Fddd TiSi2(010) on Pnma MoO3(100) by ML-r2SCAN+rVV10 (remark: this method failed a lab check) -> ideal work of separation (W_sep) 1.88 J/m^2
rock-salt LiI(100) covered by cubic Mg2Ge(110), fit 2 by ML-r2SCAN+rVV10 (remark: this method failed a lab check) -> ideal work of separation (W_sep) 0.42 J/m^2
cubic ZnGa2O4(100) covered by HfO2(010) [Pbca] by ML-r2SCAN+rVV10 (remark: this method failed a lab check) -> ideal work of separation (W_sep) 3.21 J/m^2
tetragonal BaMoO4(101) covered by hexagonal C(0001) by ML-r2SCAN+rVV10 (remark: this method failed a lab check) -> ideal work of separation (W_sep) 0.28 J/m^2
TiSi2(010) [Fddd] covered by hexagonal TaSi2(10-10), fit 3 by ML-r2SCAN+rVV10 (remark: this method failed a lab check) -> ideal work of separation (W_sep) 3.47 J/m^2
cubic GaP(110) covered by hexagonal Tm(0001) by ML-r2SCAN+rVV10 (remark: this method failed a lab check) -> ideal work of separation (W_sep) 2.65 J/m^2
Fm-3m PaN(100) on R-3m YOF(0001) by ML-r2SCAN+rVV10 (remark: this method failed a lab check) -> ideal work of separation (W_sep) 0.64 J/m^2
rhombohedral LaCuO2(01-12) covered by monoclinic TaSe3(10-2) by ML-r2SCAN+rVV10 (remark: this method failed a lab check) -> ideal work of separation (W_sep) 0.43 J/m^2